Neural-network predictions for real and hypothetical materials (not simulated directly).

compound	space group	case	theory	remark	result
RhAg24Ge7	Imm2	-	ML-r²SCAN	-	rigidity modulus 26 GPa
Zr2Rh in contact with 4H-SiC (000-1)	-	-	ML-r2SCAN with HSE06 band edges	this method failed a lab check	Schottky barrier Φ_n 1.6 eV
KYHgSe3	Cmcm, No. 63	H_i defect	an ML model of the study of a defect (r2SCAN, against HSE06's band edges)	further charges may be stable	ΔH_f of the defect at E_F = E_VBM + E_g/2 in its most favorable growth limit 1.4 eV
ordered Y6ScTe5.5Se0.5Pd	C2/m, No. 12	-	ML-r²SCAN	-	plasma frequency 2.0 eV
TaMnCo4	F-43m, No. 216	-	ML-PBEsol	-	estimated band gap E_g 0.0 eV
Pt2Sn3	Pnma, No. 62	Sn–Pt exchange defect, charge: 0	ML-r²SCAN	-	defect formation energy E_form of a closely spaced antisite pair 2.5 eV
Sc7InS5	Cmcm, No. 63	-	ML-r²SCAN	-	ΔE_f -1.7 eV atom⁻¹
Ag2GaAlS4	I-4	-	ML-r²SCAN	-	estimated band gap E_g 2.0 eV
YCoRhSi2	I-4m2, No. 119	-	ML-r²SCAN	-	plasma frequency 4.0 eV
melt-quenched amorphous SnO2-Ga2O3-ZnO (molar ratio 84:10.5:5.5)	-	-	ML-r2SCAN+rVV10	a learned potential made the glass	modulus of elasticity 129 GPa
KTaO3/LaAl0.5Y0.5O3 on SrTiO3(001)	-	-	an ML model of a dielectric-dependent hybrid + SOC	this method failed a lab check	conduction-band offset (LaAl0.5Y0.5O3 minus KTaO3) 3.1 eV
HfS2	P-3m1, No. 164	Zr_Hf defect	ML-r2SCAN+rVV10 with HSE06 band edges	further charges may be stable	charge-state transition level (0/−) referenced to the VBM 2.1 eV
AgAlPaCl6	P-31c	-	ML-r2SCAN+rVV10	-	estimated band gap E_g 1.0 eV
ordered MgTe0.2S0.8 (1110)	I-4m2, No. 119	from the bulk band edges	ML-HSE06	-	ionization potential (IP) 5.9 eV
Ca2Ag(AsO4)2 (11-20)	R3c, No. 161	from the bulk band edges	ML-HSE06	-	ionization potential (IP) 7.8 eV
Sr2TaVO6	I4/m	-	ML-r2SCAN+U	-	m_e* 0.8 m_0